* Fm$\bar{3}$m K$_{2}$Te(110)/Fm$\bar{3}$m PbSe(110) junction: ML-r²SCAN+rVV10 (remark: this method failed a lab check) interface separation energy 0.55 J/m^2
* TbSeBr (P4/nmm), interstitial Br, in the growth that favours it most: ML-r²SCAN with HSE06 band edges (remark: further charges may be stable) formation energy (E$_{F}$ = E$_{g}$/2) 2.95 eV
* M-terbium tantalate, point defect Vac_{Ta}, at the chemical potential limit most favorable to the defect: ML-r²SCAN with HSE06 band edges (remark: further charges may be stable) formation energy (E$_{F}$ = E$_{g}$/2) 3.36 eV
* trigonal PbCo (No. 147), Pb vacancy (V$_{Pb}$) diffusion, path: the easiest: ML-r²SCAN on a learned potential's paths migration energy 0.59 eV
* tetragonal CoCd$_{3}$O$_{5}$ (No. 140): ML-r²SCAN+U electron band mass 2.9 m₀
* monoclinic Ga$_{3}$BiCaS$_{7}$ (No. 4): ML-r2SCAN G-modulus 18.8 GPa
* glassy Ta-doped CaO (9 cation % Ta): ML-r²SCAN with HSE06's shift (remark: a learned potential made the glass; this method failed a lab check) estimated optical band gap (Tauc) 4.59 eV
* Sc3Cu21Ag11 (P-6m2), neutral Ag vacancy, Ag-rich: ML-r2SCAN formation energy E$_{f}$ 0.68 eV
* Rh2IrCu2 (Immm): ML-r2SCAN G-modulus 101 GPa
* tetragonal GaB$_{3}$Te$_{2}$S$_{4}$ (No. 82): ML-r²SCAN+rVV10 estimated electronic band gap 1.94 eV
* P4/nmm AcOBr(001) on Fm-3m CaO(100): ML-r²SCAN+rVV10 with HSE06 band edges hole barrier from AcOBr into CaO -2.44 eV
* MnNi7 (Fm-3m): ML-r2SCAN estimated electronic band gap 0.00 eV
* hexagonal InCO$_{4}$Li (No. 176): ML-r²SCAN+rVV10 estimated electronic band gap 3.63 eV
* monolayer HfS$_{2}$ on a Rh(111) electrode: ML-r²SCAN+rVV10 ideal work of separation (unrelaxed) 1.64 J/m^2
* amorphous Sn52In43Sr5 oxide: ML-r²SCAN+rVV10 (remark: a learned potential made the glass) per-atom formation energy -1.82 eV atom⁻¹
* Sr2Ru3O8 (R-3m), (0001) surface: ML-r2SCAN specific surface energy 0.86 J/m^2
* Cu2Ta8O21 (C2/m), Cu migration by the vacancy mechanism, charge: 1, path: the easiest: ML-r²SCAN on a learned potential's paths migration energy 1.08 eV
* orthorhombic ScRbF$_{4}$ (No. 62), Rb vacancy (V$_{Rb}$) diffusion, ion charge: 1, path: the easiest: ML-HSE06 on a learned potential's paths migration energy 0.67 eV
* monoclinic Y$_{4}$PTe$_{2}$S (No. 10): ML-r²SCAN+rVV10 G-modulus 49.0 GPa
* Tc in Co at 850 K: ML-r2SCAN free energy of grain boundary segregation -0.24 eV
* monoclinic ZrTlCsTe$_{3}$ (No. 14), (011) slab: ML-r2SCAN ionisation energy 4.08 eV
* amorphous Hf$_{0.6}$Si$_{0.4}$O$_{2}$/GaN interface: ML-r²SCAN with hybrid band edges (remark: a learned potential made the glass; this method failed a lab check) electron barrier from GaN into Hf$_{0.6}$Si$_{0.4}$O$_{2}$ 2.73 eV
* glassy Al$_{23.2}$Si$_{16.2}$La$_{2.1}$O$_{35.1}$N$_{23.4}$: ML-r2SCAN (remark: a learned potential made the glass) estimated band gap (tail states included) 3.15 eV
* amorphous Ge68Si18Al14 oxide: ML-r²SCAN+rVV10 (remark: a learned potential made the glass) mass density (ρ) 3.31 g/cm³